Learned estimates of DFT results for known or invented materials

Task: estimate the ML-HSE06+SOC result for In0.5Ga0.5As0.5Sb0.5/Al0.6875Ga0.3125As0.25Sb0.75 on In0.25Ga0.75As(001) (remark: this method failed a lab check).
Answer: conduction band step from In₀.₅Ga₀.₅As₀.₅Sb₀.₅ to Al₀.₆₈₇₅Ga₀.₃₁₂₅As₀.₂₅Sb₀.₇₅ 0.40 eV

Task: estimate the ML-HSE06+SOC result for the interface of Al₀.₁₈₇₅In₀.₈₁₂₅As with GaSb₀.₅P₀.₅, pseudomorphic on GaP(001) (remark: this method failed a lab check).
Answer: conduction band step from In₀.₈₁₂₅Al₀.₁₈₇₅As to GaP₀.₅Sb₀.₅ 0.45 eV

Q: What does ML-HSE06+SOC give for the interface of In₀.₆₈₇₅Al₀.₃₁₂₅P₀.₈₁₂₅Sb₀.₁₈₇₅ with In₀.₂₅Ga₀.₇₅As₀.₅₆₂₅Sb₀.₄₃₇₅, pseudomorphic on InP(110) (remark: this method failed a lab check)?
A: The conduction band step from In₀.₆₈₇₅Al₀.₃₁₂₅P₀.₈₁₂₅Sb₀.₁₈₇₅ to In₀.₂₅Ga₀.₇₅As₀.₅₆₂₅Sb₀.₄₃₇₅ is -0.26 eV.

Task: estimate the ML-HSE06+SOC result for the interface of Al₀.₈₁₂₅Ga₀.₁₈₇₅As₀.₄₃₇₅P₀.₅₆₂₅ with Ga₀.₈₇₅Al₀.₁₂₅P, pseudomorphic on GaP(001) (remark: this method failed a lab check).
Answer: conduction band step from Al₀.₈₁₂₅Ga₀.₁₈₇₅As₀.₄₃₇₅P₀.₅₆₂₅ to Al₀.₁₂₅Ga₀.₈₇₅P 0.40 eV